Machine-learning estimates, not calculations

When one K atom in an interstitial position and substitutional Li on the Hf site side by side in monoclinic HfO2 (P21/c) is calculated with estimated HSE06 (remark: shallow levels aren't counted), the transition level above valence band (0/-2) is 1.54 eV.
We ran estimated HSE06 on Br on O's site next to N on O's site in beta-Ga2O3 (C2/m) and found that its binding energy in the neutral charge state is 2.31 eV.
When the Hf_Si-Sb_Si pair in alpha-quartz SiO2 is calculated with surrogate HSE06, the complex binding energy with E_F at the valence band's top is 0.06 eV.
When an interstitial C atom adjacent to interstitial H in diamond-cubic Ge (Fd-3m) is calculated with ML-estimated HSE06 (remark: shallow levels aren't counted), the +1/0 thermodynamic level below the CBM is 0.48 eV.
We ran estimated HSE06 on the first-neighbour pair formed by a single Cu interstitial and F at an interstitial site in β-SiC and found that its binding energy (positive if they attract) (Fermi level at the conduction band's bottom) is 0.88 eV.
When the interstitial Cu atom, q = 0 in LiTaO3 (rhombohedral) is calculated with surrogate HSE06, the migration enthalpy is 0.83 eV.
When the S vacancy beside Sc in place of one Mo atom in bulk 2H-MoS2 is calculated with surrogate HSE06, the energy lowering upon pairing, Sc_Mo(-2) + v_S(0) → Sc_Mo–v_S(-2) is 0.47 eV.
When Te on O's site next to a vacancy of O in hexagonal La2O3 is calculated with ML-estimated HSE06, the energy lowering upon pairing, Te_O(+6) + v_O(+2) → Te_O–v_O(+8) is -0.8 eV.
We ran surrogate HSE06 on a complex of substitutional Mn on the Al site and a single Ag atom replacing Al at nearest-neighbour separation in wurtzite AlN and found that its energy lowering upon pairing, Ag_Al(-2) + Mn_Al(-1) → Ag_Al–Mn_Al(-3) is -0.94 eV.
When cobalt migration by the interstitial mechanism in GeO2 (P42/mnm) (rutile, charge +2) is calculated with ML-r2SCAN, the long-range migration barrier is 0.6 eV.
When N on F moving with a neighbouring V_F, q = -1 in CaF2 (fluorite-type) is calculated with estimated r2SCAN, the migration energy is 1.46 eV.
We ran ML-estimated HSE06 on La on In's site next to Zn on In's site in bixbyite In2O3 (Ia-3) and found that its neutral-state association energy is 0.43 eV.